Machine-learning estimates, not calculations

ML-estimated r2SCAN+rVV10 run on Pnma TiB(001) on Fm-3m YN(100) (remark: this method failed a lab check: work of separation) finished: work of separation = 1.87 J/m2
ML-estimated r2SCAN+rVV10 run on Cmcm NiB(010)/F-43m BP(100) (remark: this method failed a lab check: work of separation) finished: work of separation = 2.72 J/m2